{"formula": "BaGa2GeTe5", "sg": "C2", "xc": "ML-r²SCAN", "remark": "without LO-TO splitting", "ω_max(Γ) [cm⁻¹]": 236}
{"formula": "Be2Si2Mo3Au3O26", "sg": "P321", "xc": "ML-r2SCAN+U", "remark": "without LO-TO splitting", "ω_max(Γ) [cm⁻¹]": 1150}
{"formula": "Li2MgSiTe4", "sg": "I-4", "xc": "ML-HSE06", "remark": "without LO-TO splitting", "ω_max(Γ) [cm⁻¹]": 374}
{"formula": "Ba2Te3As2S3", "sg": "P-1", "xc": "ML-r2SCAN+rVV10", "remark": "without LO-TO splitting", "ω_max(Γ) [cm⁻¹]": 364}